Approximate values from a learned model for known or invented materials (not first-principles results)

We ran ML-r²SCAN on CrRh5In2 [I4/mmm] and found that its daylight transmission at 10 nm thickness is 14.6 %.
We ran ML-r²SCAN on tetragonal Au3Ge4Sr2Tc [P-4m2] and found that its daylight transmission at 10 nm thickness is 30.9 %.
We ran ML-r²SCAN on monoclinic Co5Cu4Ni5Pd2 [C2/m] and found that its daylight transmission at 10 nm thickness is 21.5 %.
When tetragonal Co4FePd4 [I4/mmm] is calculated with ML-r²SCAN, the daylight transmission at 10 nm thickness is 20.0 %.
We ran ML-r²SCAN on orthorhombic CoMgZr2 [Imm2] and found that its daylight transmission at 10 nm thickness is 20.0 %.
When monoclinic B2GeRh8 [C2/m] is calculated with ML-r²SCAN, the daylight transmission at 10 nm thickness is 18.0 %.
When trigonal Ca3Cu5Ge6Zn2 [P3m1] is calculated with ML-r²SCAN, the daylight transmission at 10 nm thickness is 34.5 %.
When rhombohedral In2LaNi9 [R-3m] is calculated with ML-r²SCAN, the daylight transmission at 10 nm thickness is 23.5 %.
We ran ML-r2SCAN+rVV10 on SrInP [P4/nmm] and found that its daylight transmission at 10 nm thickness is 51.8 %.
When LiCu3Si3PSe12 [C2/m] is calculated with ML-r2SCAN+rVV10, the daylight transmission at 10 nm thickness is 68.0 %.
We ran ML-r²SCAN on orthorhombic Ga3InMg2Sn9Tl3 [Imm2] and found that its daylight transmission at 10 nm thickness is 13.0 %.
When hexagonal B2ErNi3 [P6/mmm] is calculated with ML-r²SCAN, the daylight transmission at 10 nm thickness is 33.8 %.
When tetragonal MgSrZn [P4/nmm] is calculated with ML-r²SCAN, the daylight transmission at 10 nm thickness is 38.5 %.
We ran ML-r²SCAN on monoclinic Bi3Sb2 [Cm] and found that its daylight transmission at 10 nm thickness is 9.0 %.
When tetragonal AuBa5Sn2 [I4/mcm] is calculated with ML-r²SCAN, the daylight transmission at 10 nm thickness is 38.4 %.
We ran ML-r²SCAN on tetragonal CaMo5 [I41/amd] and found that its daylight transmission at 10 nm thickness is 14.8 %.
We ran ML-r²SCAN on cubic Li3Pd8Sb2Zn4 [I-43m] and found that its daylight transmission at 10 nm thickness is 37.0 %.
We ran ML-r²SCAN on hexagonal Ge2NbPtRhTa [P-6m2] and found that its daylight transmission at 10 nm thickness is 19.5 %.
We ran ML-r²SCAN on tetragonal Al2Ca6FN [P4/nmm] and found that its daylight transmission at 10 nm thickness is 41.3 %.
We ran ML-r²SCAN on tetragonal CoIr4Nb5 [P4/mmm] and found that its daylight transmission at 10 nm thickness is 14.7 %.
When orthorhombic IrLa3Y6Zr2 [C222] is calculated with ML-r²SCAN, the daylight transmission at 10 nm thickness is 25.4 %.
When CaCo2GaSi [P4/nmm] is calculated with ML-r²SCAN, the daylight transmission at 10 nm thickness is 30.3 %.
We ran ML-r²SCAN on monoclinic AuSr2Zn2 [C2/c] and found that its daylight transmission at 10 nm thickness is 41.8 %.
We ran ML-r2SCAN+U on CoCaO3 [R-3c] and found that its daylight transmission at 10 nm thickness is 41.3 %.